an ML model of a dielectric-dependent hybrid+SOC gives a Pb0.5Sr0.5TiO3/NaNbO3 heterostructure, (001) orientation, at the in-plane lattice constant of LaAl0.5Y0.5O3 (remark: this method failed a lab check) a valence-band edge of Sr0.5Pb0.5TiO3 above that of NaNbO3 of 0.9 eV.

an ML model of a dielectric-dependent hybrid+SOC predicts that β-Al1.25In0.5Ga0.25O3/β-Al0.5Ga1.5O3 on β-Al1.25In0.5Ga0.25O3(−201) (remark: this method failed a lab check) has a valence-band edge of β-Al1.25In0.5Ga0.25O3 above that of β-Al0.5Ga1.5O3 of 0.1 eV.

an ML model of a dielectric-dependent hybrid+SOC predicts that LaInO3/Sr0.5Pb0.5HfO3 on PrScO3(001) (remark: this method failed a lab check) has a valence-band edge of LaInO3 above that of Sr0.5Pb0.5HfO3 of -0.5 eV.

an ML model of a dielectric-dependent hybrid+SOC predicts that β-Al0.75In0.5Ga0.75O3/β-Ga2O3 on β-Al1.5In0.5O3(010) (remark: this method failed a lab check) has a valence-band edge of β-Al0.75In0.5Ga0.75O3 above that of β-Ga2O3 of 0.1 eV.

an ML model of a dielectric-dependent hybrid+SOC predicts that a β-AlGaO3/β-Ga1.25Al0.75O3 heterostructure, (010) orientation, at the in-plane lattice constant of β-Al0.25In0.25Ga1.5O3 (remark: this method failed a lab check) has a valence-band edge of β-AlGaO3 above that of β-Al0.75Ga1.25O3 of 0.0 eV.

an ML model of a dielectric-dependent hybrid+SOC gives a BiSc0.25Al0.75O3/NaSbO3 heterostructure, (001) orientation, at the in-plane lattice constant of BiAlO3 (remark: this method failed a lab check) a valence-band edge of BiAl0.75Sc0.25O3 above that of NaSbO3 of 1.9 eV.

an ML model of a dielectric-dependent hybrid+SOC gives a Ca0.5Sr0.5TiO3/Na0.5K0.5NbO3 heterostructure, (001) orientation, at the in-plane lattice constant of KNbO3 (remark: this method failed a lab check) a valence-band edge of Sr0.5Ca0.5TiO3 above that of K0.5Na0.5NbO3 of 0.1 eV.

an ML model of a dielectric-dependent hybrid+SOC gives a SrSnO3/Ca0.5Sr0.5HfO3 heterostructure, (001) orientation, at the in-plane lattice constant of K0.5Ag0.5Ta0.25Nb0.75O3 (remark: this method failed a lab check) a valence-band edge of SrSnO3 above that of Sr0.5Ca0.5HfO3 of -0.3 eV.

an ML model of a dielectric-dependent hybrid+SOC predicts that KNbO3/SrZr0.25Hf0.75O3 on KTaO3(001) (remark: this method failed a lab check) has a valence-band edge of KNbO3 above that of SrZr0.25Hf0.75O3 of 0.4 eV.

an ML model of a dielectric-dependent hybrid+SOC predicts that a Ca0.5Sr0.5TiO3/KSbO3 heterostructure, (001) orientation, at the in-plane lattice constant of Ba0.5Sr0.5TiO3 (remark: this method failed a lab check) has a valence-band edge of Sr0.5Ca0.5TiO3 above that of KSbO3 of 0.6 eV.

an ML model of a dielectric-dependent hybrid+SOC gives a KSb0.5Nb0.5O3/KTaO3 heterostructure, (001) orientation, at the in-plane lattice constant of SrTiO3 (remark: this method failed a lab check) a valence-band edge of KNb0.5Sb0.5O3 above that of KTaO3 of -0.3 eV.

an ML model of a dielectric-dependent hybrid+SOC predicts that a β-Al0.5In0.25Ga1.25O3/β-AlGaO3 heterostructure, (001) orientation, at the in-plane lattice constant of β-Al0.75Ga1.25O3 (remark: this method failed a lab check) has a valence-band edge of β-Al0.5In0.25Ga1.25O3 above that of β-AlGaO3 of 0.2 eV.

an ML model of a dielectric-dependent hybrid+SOC predicts that a BaSn0.5Zr0.5O3/KTaO3 heterostructure, (001) orientation, at the in-plane lattice constant of Ba0.5Ca0.5SnO3 (remark: this method failed a lab check) has a valence-band edge of BaZr0.5Sn0.5O3 above that of KTaO3 of -0.4 eV.

an ML model of a dielectric-dependent hybrid+SOC gives β-Al0.25In0.25Ga1.5O3/β-Al0.5Ga1.5O3 on β-Ga2O3(010) (remark: this method failed a lab check) a valence-band edge of β-Al0.25In0.25Ga1.5O3 above that of β-Al0.5Ga1.5O3 of -0.1 eV.

an ML model of a dielectric-dependent hybrid+SOC gives β-Al0.5In0.25Ga1.25O3/β-Al0.5In0.5GaO3 on β-Al1.25In0.5Ga0.25O3(001) (remark: this method failed a lab check) a valence-band edge of β-Al0.5In0.25Ga1.25O3 above that of β-Al0.5In0.5GaO3 of -0.1 eV.

an ML model of a dielectric-dependent hybrid+SOC gives a Sr0.5Pb0.5Hf0.75Sn0.25O3/LaScO3 heterostructure, (001) orientation, at the in-plane lattice constant of SrSnO3 (remark: this method failed a lab check) a valence-band edge of Sr0.5Pb0.5Hf0.75Sn0.25O3 above that of LaScO3 of 0.7 eV.

an ML model of a dielectric-dependent hybrid+SOC gives a Ca0.5Ba0.5TiO3/PbTiO3 heterostructure, (001) orientation, at the in-plane lattice constant of KTaO3 (remark: this method failed a lab check) a valence-band edge of Ba0.5Ca0.5TiO3 above that of PbTiO3 of -1.0 eV.

an ML model of a dielectric-dependent hybrid+SOC gives a PbGe0.5Hf0.5O3/Pb0.5Sr0.5HfO3 heterostructure, (001) orientation, at the in-plane lattice constant of PbTiO3 (remark: this method failed a lab check) a valence-band edge of PbHf0.5Ge0.5O3 above that of Sr0.5Pb0.5HfO3 of -0.1 eV.

an ML model of a dielectric-dependent hybrid+SOC predicts that a CaSnO3/Bi0.5La0.5InO3 heterostructure, (001) orientation, at the in-plane lattice constant of GdScO3 (remark: this method failed a lab check) has a valence-band edge of CaSnO3 above that of La0.5Bi0.5InO3 of -1.6 eV.

an ML model of a dielectric-dependent hybrid+SOC gives a β-Al0.5In0.25Ga1.25O3/β-Ga0.5Al1.5O3 heterostructure, (−201) orientation, at the in-plane lattice constant of β-Ga2O3 (remark: this method failed a lab check) a valence-band edge of β-Al0.5In0.25Ga1.25O3 above that of β-Al1.5Ga0.5O3 of 0.5 eV.

an ML model of a dielectric-dependent hybrid+SOC predicts that an AgSbO3/YInO3 heterostructure, (001) orientation, at the in-plane lattice constant of SrTiO3 (remark: this method failed a lab check) has a valence-band edge of AgSbO3 above that of YInO3 of 0.5 eV.

an ML model of a dielectric-dependent hybrid+SOC gives an Ag0.5K0.5NbO3/K0.5Ag0.5Ta0.75Sb0.25O3 heterostructure, (001) orientation, at the in-plane lattice constant of SrTiO3 (remark: this method failed a lab check) a valence-band edge of K0.5Ag0.5NbO3 above that of K0.5Ag0.5Ta0.75Sb0.25O3 of 0.5 eV.

an ML model of a dielectric-dependent hybrid+SOC gives a LaAlO3/Na0.5K0.5NbO3 heterostructure, (001) orientation, at the in-plane lattice constant of SrTiO3 (remark: this method failed a lab check) a valence-band edge of LaAlO3 above that of K0.5Na0.5NbO3 of 0.0 eV.

an ML model of a dielectric-dependent hybrid+SOC predicts that PbSnO3/NaNbO3 on Na0.5Ag0.5SbO3(001) (remark: this method failed a lab check) has a valence-band edge of PbSnO3 above that of NaNbO3 of 0.7 eV.

an ML model of a dielectric-dependent hybrid+SOC gives a Bi0.5Y0.5ScO3/Ba0.5Ca0.5Zr0.25Hf0.75O3 heterostructure, (001) orientation, at the in-plane lattice constant of NdGaO3 (remark: this method failed a lab check) a valence-band edge of Y0.5Bi0.5ScO3 above that of Ba0.5Ca0.5Zr0.25Hf0.75O3 of 1.5 eV.

an ML model of a dielectric-dependent hybrid+SOC gives a β-In0.5Al1.5O3/β-Al0.5In0.25Ga1.25O3 heterostructure, (010) orientation, at the in-plane lattice constant of β-Al0.25In0.25Ga1.5O3 (remark: this method failed a lab check) a valence-band edge of β-Al1.5In0.5O3 above that of β-Al0.5In0.25Ga1.25O3 of -0.3 eV.

an ML model of a dielectric-dependent hybrid+SOC gives a La0.5Y0.5Al0.5Sc0.5O3/Na0.5K0.5NbO3 heterostructure, (001) orientation, at the in-plane lattice constant of SrTiO3 (remark: this method failed a lab check) a valence-band edge of La0.5Y0.5Al0.5Sc0.5O3 above that of K0.5Na0.5NbO3 of -0.1 eV.

an ML model of a dielectric-dependent hybrid+SOC gives an AgNb0.25Ta0.75O3/SrTi0.5Sn0.5O3 heterostructure, (001) orientation, at the in-plane lattice constant of BaSnO3 (remark: this method failed a lab check) a valence-band edge of AgTa0.75Nb0.25O3 above that of SrSn0.5Ti0.5O3 of 0.7 eV.

an ML model of a dielectric-dependent hybrid+SOC predicts that a SrTi0.5Sn0.5O3/Pb0.5Ba0.5TiO3 heterostructure, (001) orientation, at the in-plane lattice constant of KNbO3 (remark: this method failed a lab check) has a valence-band edge of SrSn0.5Ti0.5O3 above that of Ba0.5Pb0.5TiO3 of -1.2 eV.

an ML model of a dielectric-dependent hybrid+SOC predicts that LaAl0.25Y0.75O3/Ba0.5Sr0.5Sn0.75Ge0.25O3 on LaSc0.25In0.75O3(001) (remark: this method failed a lab check) has a valence-band edge of LaAl0.25Y0.75O3 above that of Ba0.5Sr0.5Sn0.75Ge0.25O3 of 0.3 eV.

an ML model of a dielectric-dependent hybrid+SOC predicts that β-Al0.75Ga1.25O3/β-Al1.25Ga0.75O3 on β-Al0.5Ga1.5O3(−201) (remark: this method failed a lab check) has a valence-band edge of β-Al0.75Ga1.25O3 above that of β-Al1.25Ga0.75O3 of 0.2 eV.

an ML model of a dielectric-dependent hybrid+SOC predicts that a β-AlGa0.75In0.25O3/β-AlGaO3 heterostructure, (−201) orientation, at the in-plane lattice constant of β-Al0.75Ga1.25O3 (remark: this method failed a lab check) has a valence-band edge of β-AlIn0.25Ga0.75O3 above that of β-AlGaO3 of 0.2 eV.